A fitted model's guesses for possibly hypothetical materials

| formula | symmetry | case | method | remark | result |
|---|---|---|---|---|---|
| Be2InGaSi2P6 | P1 | - | ML-r2SCAN+rVV10 | - | electron band mass 0.45 m_0 |
| Cd<sub>2</sub>HgS<sub>3</sub> | #9 | - | ML-r²SCAN | - | high-frequency dielectric constant 6.63 |
| In0.25Al0.75As/AlAs0.75Sb0.25 on GaAs(001) | - | - | ML-HSE06 + SOC | this method failed a lab check | E<sub>c</sub>(AlAs<sub>0.75</sub>Sb<sub>0.25</sub>) - E<sub>c</sub>(In<sub>0.25</sub>Al<sub>0.75</sub>As) -0.13 eV |
| ordered CdTe<sub>0.25</sub>Se<sub>0.5</sub>S<sub>0.25</sub> | #121 | Eu<sub>Cd</sub> | ML-r2SCAN+rVV10 with HSE06 band edges | further charges may be stable | E(1+/0) - E<sub>VBM</sub> 0.46 eV |
| Ir<sub>4</sub>La<sub>8</sub>Al(100) surface | #87 | - | ML-r²SCAN | - | work function 2.69 eV |
| MoCoPt2 | P4/mmm | (111) surface | ML-r²SCAN | - | work function 5.10 eV |
| GaAs0.5625Sb0.4375/In0.375Ga0.625P on GaAs(001) | - | - | ML-HSE06 + SOC | this method failed a lab check | E<sub>c</sub>(In<sub>0.375</sub>Ga<sub>0.625</sub>P) - E<sub>c</sub>(GaAs<sub>0.5625</sub>Sb<sub>0.4375</sub>) 0.08 eV |
| Nb<sub>2</sub>TaHf | #123 | V<sub>Nb</sub><sup>0</sup>, niobium chemical potential at its upper limit | ML-r²SCAN | - | formation energy 2.37 eV |
| TiPdSr<sub>2</sub>O<sub>6</sub>(210) surface | #225 | - | ML-r2SCAN+rVV10 | - | valence band maximum below the vacuum level 5.31 eV |
| Ta<sub>2</sub>B/CdZnTe<sub>2</sub> (110) | - | - | ML-r2SCAN with HSE06 band edges | this method failed a lab check | φ<sub>Bn</sub> 0.33 eV |
| Sb | #166 | Si as a dilute alloying solute | ML-r2SCAN+rVV10 | - | heat of solution ΔH<sub>sol</sub> from the pure element 0.69 eV |
| Ru<sub>4</sub>Pd<sub>12</sub>CuO<sub>3</sub>(001) surface | #69 | - | an ML model of the study of adsorption in HSE06 (starting from r2SCAN's structures) | - | HSE06 adsorption energy of CO -1.31 eV |
| V2Re | P42/mnm | (210) surface | ML-r²SCAN | - | surface energy γ 3.39 J m⁻² |
| Tm6Ge4O17 | P2/c | Sb on Ge's site, in the growth that favours it most | ML-r2SCAN with HSE06 band edges | further charges may be stable | midgap formation energy 1.15 eV |
| BiGa<sub>5</sub>P<sub>4</sub>(100) surface | #82 | from the bulk band edges | ML-r2SCAN+rVV10 | - | valence band maximum below the vacuum level 5.07 eV |
| Be<sub>7</sub>Mg<sub>3</sub>NaBN<sub>8</sub> | #156 | - | ML-HSE06 | - | estimated band gap E<sub>g</sub> 3.82 eV |
| Mg<sub>4</sub>CoAs<sub>2</sub>Pd<sub>7</sub>(001) surface | #111 | - | ML-r²SCAN | - | work function 4.66 eV |
| amorphous SiO<sub>2</sub>/HfO<sub>2</sub> with a mixed-oxide dipole layer (50% Ce, 50% W) | - | - | ML-r²SCAN | a learned potential made the glass; this method failed a lab check; the HfO2 is largely crystalline | ΔV<sub>th</sub> -0.474 V |
| two-layer CuInP<sub>2</sub>S<sub>6</sub> slab | - | - | ML-r2SCAN+rVV10 | this method failed a lab check | work of separation W<sub>sep</sub> 0.268 J m⁻² |
| Tc<sub>7</sub>CuK<sub>8</sub>F<sub>48</sub> | #186 | - | ML-r²SCAN | - | electron band mass 32 m_0 |
| MgSr<sub>2</sub>As<sub>2</sub> | #36 | S<sub>As</sub>, under the most favorable growth conditions for the defect | ML-r2SCAN+rVV10 with HSE06 band edges | further charges may be stable | midgap formation energy 0.48 eV |
| RuAl<sub>2</sub>Nb<sub>4</sub>Y<sub>2</sub>O<sub>18</sub>(110) surface | #136 | - | ML-r²SCAN | - | valence band maximum below the vacuum level 5.58 eV |
| Nb<sub>3</sub>Sb<sub>3</sub>O<sub>13</sub> | #8 | - | ML-r²SCAN | - | effective mass of a hole (m*<sub>h</sub>) 3.4 m_0 |
| Zr5NiGe3 | P63/mcm | (0001) surface | ML-r²SCAN | - | surface energy γ 1.72 J m⁻² |